Compound, Space group, System, Theory, Four phonon percent of heat carrying phonons scattering
RuNd2ScO6, "P2_1/c, No. 14", 300 K, ML-r²SCAN, 5.0